| Formula | Space group | System | Functional | Remark | Result |
|---|---|---|---|---|---|
| triclinic Y₅ZrNbO₁₂ | P1 | (11̄0) surface | ML-DFT (r2SCAN) | - | ionization energy 6.08 eV |
| orthorhombic NbFeRh | Imma | - | ML-DFT (r2SCAN) | - | shear modulus 90 GPa |
| monoclinic NaSrYGa₂Se₆ | P2₁/c | - | ML-r²SCANh | - | electronic dielectric constant 5.44 |
| La8RhGa2 | C2/m | - | ML-DFT (r2SCAN) | - | heat of formation -0.41 eV atom⁻¹ |
| AlIn2GaPd8 | R-3c | - | ML-r²SCAN+rVV10 | - | heat of formation -0.57 eV atom⁻¹ |
| amorphous Si₃₁.₅Mg₉.₆Ca₂.₆O₁₈N₃₈.₂ | - | - | ML-r²SCAN+rVV10 | a learned potential made the glass | modulus of elasticity in tension 173 GPa |
| YScTe3 | C2/c | - | ML-r²SCAN+rVV10 | - | B_0 41.3 GPa |
| monoclinic Si₂Te₃ | Cm | (001) surface | ML-DFT (r2SCAN) | - | surface energy σ 0.05 J/m² |